Surrogate-model predictions

[estimated r2SCAN] rhombohedral LiTaO3, mobile interstitial Pd [+2]: energy barrier for diffusion (excluding formation) = 1.84 eV
[ML-predicted r2SCAN] SiC (P63mc), migration of interstitial N, 4H, charge -2: hopping barrier for long-range diffusion = 2 eV
[ML-predicted r2SCAN] GeO2, Br interstitial, q = +1, rutile: migration energy = 0.58 eV
[ML-r2SCAN] BeO (P63mc), N migration by the interstitial mechanism, wurtzite, charge +1: migration energy = 2.19 eV